Surrogate-model predictions

| formula | method | remark | W_sep [J m-2] |
|---|---|---|---|
| I4/mcm Zr2Ni(101) on P21/m NbSe3(10-1) | ML-r2SCAN+rVV10 | - | 2.61 |
| Nb3Au(100) [Pm-3n] on a Ta3I7(001) [Cmce] substrate | ML-r2SCAN+rVV10 | this method failed a lab check: work of separation | 0.99 |
| Pm-3m HfIr3(111) on P63/mmc Ti2InN(0001) | ML-r2SCAN+rVV10 | - | 5.82 |
| FePt(001) [P4/mmm] on a Ga2O3(01-12) [R-3c] substrate | ML-r2SCAN+rVV10 | this method failed a lab check: work of separation | 2.3 |
| P4/mmm FePt(001) on Pm-3m SrTiO3(110) | ML-r2SCAN+rVV10 | this method failed a lab check: work of separation | 1.65 |
| BaTe3(001) [P-42_1m] on a GaP(100) [F-43m] substrate | ML-r2SCAN+rVV10 | - | 1.56 |
| MoO2(010) [P2_1/c] on a Tl2PtCl6(100) [Fm-3m] substrate | ML-r2SCAN+rVV10 | this method failed a lab check: work of separation | 0.26 |
| MnAl(001) [P4/mmm] on a LiCoO2(0001) [R-3m] substrate | ML-r2SCAN+rVV10 | this method failed a lab check: work of separation | 1.48 |
| Nb3B2(110) [P4/mbm] on a BaAg2(112) [Imma] substrate | ML-r2SCAN+rVV10 | - | 2.3 |
| Al(100) [Fm-3m] on a Mg(10-10) [P6_3/mmc] substrate | ML-r2SCAN+rVV10 | - | 1.58 |
| Be(0001) on top of GaN(11−20) | ML-r2SCAN+rVV10 | this method failed its lab check | 1.9 |
| Pnma NiGe(001) on Fd-3m ScNi2(100) | ML-r2SCAN+rVV10 | - | 3.44 |
| P6/mmm SrPd5(0001) on Pm-3m ErMg(110) | ML-r2SCAN+rVV10 | - | 4.13 |
| P42/mnm IrO2(110) on Cmcm NiB(010) | ML-r2SCAN+rVV10 | - | 1.97 |
| PtGe(011) [Pnma] on a Ge(111) [Fd-3m] substrate | ML-r2SCAN+rVV10 | this method failed a lab check: work of separation | 1.86 |
| Al(111) on top of Li3PO4(010) | ML-r2SCAN+rVV10 | this method failed a lab check: a work of adhesion's change between two substrates | 0.51 |
| Nb2C(100) [Pnma] on a SnO2(100) [P4_2/mnm] substrate | ML-r2SCAN+rVV10 | this method failed a lab check: work of separation | 4.03 |
| Cr(110) [Im-3m] on a LaSF(001) [P4/nmm] substrate | ML-r2SCAN+rVV10 | this method failed a lab check: work of separation | 1.74 |
| PtSn2(111) [Fm-3m] on a Ti2N(110) [P4_2/mnm] substrate | ML-r2SCAN+rVV10 | - | 2.88 |
| Ta3Al2C(100) [P4_132] on a Ca2Ta2O7(100) [Fd-3m] substrate | ML-r2SCAN+rVV10 | this method failed a lab check: work of separation | 2.39 |
| Nb3Te(111) [Pm-3n] on a Bi2O2Se(101) [I4/mmm] substrate | ML-r2SCAN+rVV10 | this method failed a lab check: work of separation | 2.61 |
| Pt(001) on PbO(001) (litharge structure) | ML-r2SCAN+rVV10 | this method failed a lab check: a work of adhesion's change between two substrates | 1.42 |
| KDyS2(10-14) [R-3m] on a ZnSnSb2(110) [I-42d] substrate | ML-r2SCAN+rVV10 | - | 0.5 |
| Na2S(110) [Fm-3m] on a SnO2(100) [P4_2/mnm] substrate | ML-r2SCAN+rVV10 | - | 1.06 |